Estimates for ideal, clean interfaces

According to ML-predicted r2SCAN+rVV10, a R3̄c InF₃(101̄4)/Fd3̄m C(100) junction has a work of separation of 2.18 J m-2.
According to ML-predicted r2SCAN+rVV10, a R3̄c LaCuO₃(011̄2)/Pm3̄m HoHg(100) junction has a work of separation of 6.75 J m-2.
According to ML-predicted r2SCAN+rVV10, a Pnma ZrPtGe(001)/R3̄m Sr₂NI(112̄0) junction (remark: this method failed a lab check: work of separation) has a work of separation of 1.17 J m-2.
According to ML-predicted r2SCAN+rVV10, a Fm3̄m Pd(110)/P4/mmm MnPt(001) junction has a work of separation of 4.36 J m-2.